{"compound": "a-Ca0.6La0.4O1.2 on InSb", "method": "ML-r²SCAN with hybrid band edges", "remark": "a learned potential made the glass; this method failed a lab check", "electron barrier [eV]": 2.89}
{"compound": "Be6N19Sc3V10", "space_group": "C2/m, monoclinic", "method": "ML-r2SCAN meta-GGA", "formation energy [eV per atom]": -1.35}
{"compound": "Au(111) on MgF2(100) (rutile structure)", "method": "ML-r²SCAN+rVV10 with HSE06 band edges", "electron barrier [eV]": 3.25}
{"compound": "RbS4Sn2Ta", "space_group": "Ama2, orthorhombic", "system": "Si_Ta defect", "method": "ML-HSE06 hybrid DFT", "remark": "further charges may be stable", "transition level above valence band (0/-1) [eV]": 0.39}
{"compound": "AlGeHf2", "space_group": "P2_1/m, monoclinic", "method": "ML-r2SCAN meta-GGA", "shear modulus [GPa]": 81}
{"compound": "La5Si3/3C-SiC(100) stack", "method": "ML-r2SCAN meta-GGA", "interface energy [J/m²]": 1.53}
{"compound": "amorphous S0.55Bi0.32Sb0.13", "method": "an ML model of a learned potential", "density [g/cm³]": 4.60}
{"compound": "CeMn2Nb2", "space_group": "I4/mmm", "system": "(112) surface", "method": "ML-r2SCAN meta-GGA", "work function [eV]": 3.48}
{"compound": "NiZn3Te4", "space_group": "Cm", "system": "at 300 K", "method": "ML-r2SCAN meta-GGA", "isotopically pure lattice thermal conductivity [W/(m K)]": 7.9}
{"compound": "BrCd2PSSeZn2", "space_group": "P222_1, orthorhombic", "method": "ML-HSE06 hybrid DFT", "predicted band gap [eV]": 2.05}
{"compound": "AlAu7Ba2Ca2In2Y2", "space_group": "P2_1/m, monoclinic", "method": "ML-r2SCAN meta-GGA", "plasma frequency [eV]": 2.83}
{"compound": "monolayer GaS on Cu(100)", "method": "ML-r²SCAN+rVV10", "unrelaxed work of separation [J/m²]": 0.71}